Formula & Space group & Method & Width of the energy range where the principal components of Re ε differ in sign [eV] \\
\hline
Ba$_{5}$Al$_{5}$N (barium aluminum nitride) & P$\bar{6}$m2 & ML-DFT-r2SCAN & 0.00 \\
Cs$_{3}$Ag$_{2}$Br$_{7}$ (cesium silver bromide) & I4/mmm & ML-r2SCAN+rVV10 & 0.36 \\
AgRh$_{2}$Se$_{6}$ (silver rhodium selenide) & C222 & ML-DFT-r2SCAN & 0.00 \\
LaYNi$_{4}$Si$_{4}$ (lanthanum yttrium nickel silicide) & P4/mmm & ML-DFT-r2SCAN & 0.00 \\
Y$_{2}$InN (yttrium indium nitride) & P6$_{3}$/mmc & ML-DFT-r2SCAN & 0.02 \\
CoAlPt$_{2}$ intermetallic & P4/mmm & ML-DFT-r2SCAN & 0.00 \\
Mg$_{2}$Cu$_{9}$In intermetallic & P4/mmm & ML-DFT-r2SCAN & 0.00 \\
Mg$_{2}$BiO (magnesium bismuth oxide) & R$\bar{3}$m & ML-DFT-r2SCAN & 1.38 \\